# Output of a DFT surrogate for real and hypothetical materials (not first-principles results)

Compound & Symmetry & Method & Optical anisotropy Δn \\
\hline
AlInGeO4 & P-1 & ML-hybrid DFT (HSE06) & 0.18 \\
yttrium molybdenum tungsten oxide (Y14MoW8O48) & C2/m & ML-r2SCAN, of the electrons alone, at long wavelengths & 0.07 \\
Na2SiSe3 & Cmc21 & ML-hybrid DFT (HSE06) & 0.14 \\
LiScSe2 & Fd-3m & ML-hybrid DFT (HSE06) & 0.02 \\
AgAlTeS6 & P-31c & ML-hybrid DFT (HSE06) & 0.77 \\
silver tin phosphide (AgSnP3) & C2/m & ML-DFT (r2SCAN) & 0.50 \\
magnesium orthovanadate & Cmce & ML-r2SCAN, of the electrons alone, at long wavelengths & 0.02 \\
InGeSiP & Pmm2 & ML-hybrid DFT (HSE06) & 0.09 \\
lead magnesium hafnium oxide (PbMgHf3O8) & P-1 & ML-DFT (r2SCAN) & 0.07 \\
LiGe2O5 & Pmn21 & ML-HSE06, on the structure from r2SCAN+U, of the electrons alone, at long wavelengths & 0.09 \\
K4Ca2Bi2Se5O8 & Cm & ML-DFT (r2SCAN) & 0.38 \\
lead gallium tantalum oxide (PbGaTaO5) & P3121 & ML-hybrid DFT (HSE06) & 0.03 \\
Ba6In4AgSb7 & P21/m & ML-r2SCAN and r2SCAN+rVV10 & 0.27 \\
calcium manganese oxide (Ca7Mn4O15) & P21/c & ML-hybrid DFT (HSE06) & 0.09 \\
cobalt indium fluoride (CoInF6) & P-1 & ML-r2SCAN+U and HSE06 & 0.05 \\
NiV2Te2O10 & P-1 & ML-hybrid DFT (HSE06) & 0.27 \\
BaSbS2Br & C2/m & ML-hybrid DFT (HSE06) & 0.46 \\
NaK2BP2O8 & P-1 & ML-hybrid DFT (HSE06) & 0.02 \\
ZnInGaTeSe3 & C2/m & ML-hybrid DFT (HSE06) & 0.10 \\
calcium gallium indium oxide (Ca2GaInO5) & Ima2 & ML-hybrid DFT (HSE06) & 0.03 \\
ScSbS3 & R3m & ML-r2SCAN and r2SCAN+rVV10 & 0.63 \\
Nb2AlCoNiS & I-42d & ML-hybrid DFT (HSE06) & 0.04 \\
sodium zirconium arsenide (Na2ZrAs2) & P-4m2 & ML-r2SCAN, of the electrons alone, at long wavelengths & 0.50 \\
barium yttrium gallium telluride (Ba2YGaTe5) & Cmc21 & ML-r2SCAN and r2SCAN+rVV10 & 0.18 \\